# A fitted model's guesses for known or invented materials

Compound & Space group & Case & Method & Remark & Transition level above valence band (0/-1) [eV] \\
\hline
hexagonal W$_2$TaNaSi$_6$N$_{12}$ & P$\bar{6}$2m & nickel at the silicon position & ML-HSE06 & further charges may be stable & 0.6 \\
cubic boron arsenide & F$\bar{4}$3m & hydrogen interstitial defect & ML-HSE06 & further charges may be stable & 1.1 \\
orthorhombic CuYCaTeSe$_2$ & Cmcm & indium at the tellurium position & ML-DD-RSH-CAM & further charges may be stable & 1.1 \\
trigonal nickel dioxide & P$\bar{3}$m1 & carbon at the oxygen position & ML-HSE06 & further charges may be stable & 1.7 \\
orthorhombic zinc beryllium oxide (Zn$_2$BeO$_3$) & Imm2 & silicon at the oxygen position & ML-HSE06 & further charges may be stable & 2.9 \\
tetragonal calcium gold oxide (CaAu$_2$O$_4$) & I4$_1$/a & carbon at the oxygen position & ML-HSE06 & further charges may be stable & 2.6 \\
YSi2N3 & P-31m & Mg on Y's site & ML-r2SCAN with HSE06 band edges & further charges may be stable & 0.4 \\
orthorhombic barium calcium manganese sulfide (BaCaMnS$_3$) & Pnma & antisite manganese on the sulfur sublattice & ML-DD-RSH-CAM & further charges may be stable & 2.8 \\
cubic magnesium titanium oxide (Mg$_6$TiO$_8$) & Fm$\bar{3}$m & aluminum at the titanium position & ML-HSE06 & further charges may be stable & 0.8 \\
tetragonal Si$_{13}$Se$_2$ & P$\bar{4}$m2 & bromine at the selenium position & ML-r2SCAN+rVV10 with HSE06 band edges & further charges may be stable & 1.1 \\
triclinic Y$_2$SrSi$_2$O$_7$F$_2$ & P$\bar{1}$ & europium at the yttrium position & ML-HSE06 & further charges may be stable & 4.0 \\
monoclinic Ga$_2$Si$_2$O$_7$ & P2$_1$/c & tin at the gallium position & ML-r2SCAN with HSE06 band edges & further charges may be stable & 4.5 \\
monoclinic Sr$_2$GeSe$_4$ & P2$_1$/m & nitrogen at the selenium position & ML-r2SCAN with HSE06 band edges & further charges may be stable & 0.6 \\
scheelite-type calcium selenate & - & yttrium at the calcium position & ML-r2SCAN with HSE06 band edges & further charges may be stable & 4.3 \\
monoclinic barium zinc oxide (Ba$_2$ZnO$_3$) & C2/c & bromine at the oxygen position & ML-r2SCAN with HSE06 band edges & further charges may be stable & 3.8 \\
hexagonal aluminum monoxide & P6$_3$/mmc & aluminum-site vacancy & ML-r2SCAN+rVV10 with HSE06 band edges & further charges may be stable & 0.7 \\
Gd(SeO3)F & P21/m & F on O's site & ML-r2SCAN with HSE06 band edges & further charges may be stable & 3.1 \\
rhombohedral aluminum carbide & R$\bar{3}$m & molybdenum at the aluminum position & ML-r2SCAN with HSE06 band edges & further charges may be stable & 2.0 \\
Ba3HgPdO6 & R-3c & Hg vacancy & ML-HSE06 & further charges may be stable & 0.8 \\
As2S3 & P-1 & Rh on As's site & ML-HSE06 & further charges may be stable & 1.4 \\
orthorhombic CdSbS$_2$Cl & Pnma & iron at the antimony position & ML-DD-RSH-CAM & further charges may be stable & 1.0 \\
rhombohedral hafnium disulfide & R$\bar{3}$m & nitrogen at the sulfur position & ML-r2SCAN+rVV10 with HSE06 band edges & further charges may be stable & 0.0 \\
tetragonal gallium aluminum phosphide (Ga$_3$AlP$_4$) & I$\bar{4}$2m & oxygen at the phosphorus position & ML-r2SCAN with HSE06 band edges & further charges may be stable & 1.6 \\
trigonal lithium scandium molybdenum oxide (LiScMo$_2$O$_8$) & P$\bar{3}$m1 & cobalt at the scandium position & ML-r2SCAN with HSE06 band edges & further charges may be stable & 2.8 \\
monoclinic Cd$_3$Se$_2$S & Cc & lithium at the cadmium position & ML-HSE06 & further charges may be stable & 0.1 \\
monoclinic gallium aluminum nitride (GaAl$_7$N$_8$) & Cm & carbon at the nitrogen position & ML-r2SCAN with HSE06 band edges & further charges may be stable & 1.8 \\
Rb4Y3ScS8 & R-3m & Y vacancy & ML-HSE06 & further charges may be stable & 1.0 \\
monoclinic monocalcium aluminate & P2$_1$/m & magnesium at the aluminum position & ML-DD-RSH-CAM & further charges may be stable & 2.1 \\
orthorhombic lithium barium aluminum telluride (LiBaAlTe$_3$) & Cmcm & cerium at the lithium position & ML-r2SCAN with HSE06 band edges & further charges may be stable & 1.7 \\
cubic indium phosphide & F$\bar{4}$3m & silicon at the phosphorus position & ML-HSE06 & further charges may be stable & 0.2 \\
monoclinic Pt$_2$Rb$_9$C$_4$I$_5$ & C2/m & carbon-site vacancy & ML-HSE06 & further charges may be stable & 1.5 \\
Mg2C & Fm-3m & Li on Mg's site & ML-r2SCAN with HSE06 band edges & further charges may be stable & 0.0 \\